Q: What does ML-r2SCAN+rVV10 give for CsRbBr2 (P4/mmm)?
A: The c-axis hole effective mass is 2.06 m0.

Q: What does ML-DFT (r2SCAN) give for palladium(II) selenate (PdSeO4) (Pbcn)?
A: The c-axis hole effective mass is 4.3 m0.

Q: What does ML-DFT (r2SCAN) give for Nd1 O16 Pr3 V4 (P6_3/m)?
A: The c-axis hole effective mass is 4.6 m0.

Task: estimate the ML-r2SCAN+rVV10 result for Ag2 Ba1 Ca1 P2 (P-3m1).
Answer: c-axis hole effective mass 0.91 m0

Q: What does ML-DFT (r2SCAN) give for InY3N4 (P3m1)?
A: The c-axis hole effective mass is 2.72 m0.

Q: What does ML-r2SCAN+rVV10 give for C19H17ClO (P21)?
A: The c-axis hole effective mass is 7.1 m0.

Task: estimate the ML-r2SCAN+U result for BaGaO2Br (Cmcm).
Answer: c-axis hole effective mass 1.89 m0

Q: What does ML-r2SCAN+rVV10 give for HgMg2Se3 (P3m1)?
A: The c-axis hole effective mass is 5.4 m0.